Machine-learning estimates, not calculations

crystal & theory & remark & W$_{sep}$ [J m⁻²] \\
\hline
P63/mmc NiSb(10-11) on Pm-3m CsCl(110) & ML-r2SCAN+rVV10 & this method failed a lab check: work of separation & 0.59 \\
Ag (001) coating on Ni$_{2}$Si (101) & ML-r2SCAN+rVV10 & this method has passed no lab check, and failed one on pairs that react & 2.54 \\
tetragonal Fe$_{2}$B (001) on top of hexagonal AuSn (0001) & ML-r2SCAN+rVV10 & - & 2.75 \\
tetragonal PdHg (101) on top of orthorhombic Ca$_{2}$Ge (100) & ML-r2SCAN+rVV10 & this method failed a lab check: work of separation & 1.36 \\